crystal & space group & case & method & result \\
\hline
Ba$_3$Tm$_2$O$_5$I$_2$ & I4/mmm & - & ML-r²SCAN & hole effective mass 1.47 m0 \\
Cd2RhF8 & C2/m & carriers: holes & ML-HSE06 with spin-orbit coupling where it matters, averaged at 300 K, over all directions & HSE06 mean hole effective mass m$_h$* 7.7 m0 \\
Sn(OH)Br & P4$_2$/nmc & - & ML-r²SCAN & hole effective mass 0.91 m0 \\
KCaAsH$_2$CO$_7$ & P2/c & - & ML-r²SCAN & hole effective mass 13.9 m0 \\
CsYMnBr$_6$ & P312 & - & ML-r2SCAN+U+rVV10 & hole effective mass 9.6 m0 \\
C$_{13}$H$_{13}$RuO$_2$ & P2$_1$ & - & ML-r2SCAN+rVV10 & hole effective mass 18.6 m0 \\
In$_2$MnZnF$_6$ & Fm$\bar{3}$m & - & ML-r2SCAN+U & hole effective mass 2.23 m0 \\
Al$_2$PbF$_8$ & C2/c & - & ML-r2SCAN+rVV10 & hole effective mass 4.8 m0 \\